C4H8Cl2NdO3 (P21) by ML-r2SCAN+rVV10 → electron band mass 7.6 m0
Sr15Te2W3O30 (R-3m, No. 166) by ML-DFT (r2SCAN) → electron band mass 1.94 m0
Sr6OS5 (P-4m2, No. 115) by ML-HSE06 with spin-orbit coupling where it matters, over all directions → electron band mass 0.48 m0
γ-PbGe4O9 by ML-DFT (r2SCAN) → electron band mass 1.42 m0
K3BAsP (Cc, No. 9) by ML-r2SCAN+rVV10 → electron band mass 0.81 m0
Cs2Po (Fm-3m) by ML-r2SCAN+rVV10 → electron band mass 0.28 m0
C13H15FN2O3 (P-1, No. 2) by ML-r2SCAN+rVV10 → electron band mass 7.5 m0
Ho2O2Se (P-3m1, No. 164) by ML-DFT (r2SCAN) → electron band mass 0.58 m0
Na3PdY3O8 (R-3m, No. 166) by ML-DFT (r2SCAN) → electron band mass 1.08 m0
Mg5MnCl12 (C2/m, No. 12) by ML-r2SCAN+U+rVV10 → electron band mass 7.6 m0
ZnCr2(PO4)2 (C2/c) by ML-r2SCAN+U → electron band mass 3.8 m0
Cs3FrZn2H8 (P-3m1, No. 164) by ML-DFT (r2SCAN) → electron band mass 0.57 m0
SrCoRuO5 (C2/c, No. 15) by ML-DFT (r2SCAN) → electron band mass 1.45 m0
MnSn(PO4)2 (C2/m, No. 12) by ML-r2SCAN+U → electron band mass 0.57 m0
La6TiAl2VSe14 (P-1, No. 2) by ML-r2SCAN+rVV10 → electron band mass 6.7 m0
SrGa4O9 (P4/n) by ML-r2SCAN+U → electron band mass 0.66 m0
Ba14Hg3Te7I2Br14 (P-1, No. 2) by ML-r2SCAN+rVV10 → electron band mass 0.99 m0
KCd2ScS4 (P2/m) by ML-DFT (r2SCAN) → electron band mass 0.85 m0
Mg2ThTe4 (Pnma, No. 62) by ML-r2SCAN+rVV10 → electron band mass 0.67 m0
C10H9N3O2S2 (P-1) by ML-r2SCAN+rVV10 → electron band mass 5.5 m0
BaCo2P2 (P3_221, No. 154) by ML-DFT (r2SCAN) → electron band mass 1.03 m0
Mg3Mo2O9 (P2_1/m, No. 11) by ML-DFT (r2SCAN) → electron band mass 11.4 m0
CaAc4O7 (P-1) by ML-DFT (r2SCAN) → electron band mass 0.55 m0
LiH2SBr (Pmma, No. 51) by ML-r2SCAN+rVV10 → electron band mass 0.53 m0